# Neural-network predictions (not calculations)

We ran ML-r2SCAN on Sc3Ag2Al4 (C2/m) and found that its states at Fermi level with spin-orbit coupling is 0.562 per eV per atom.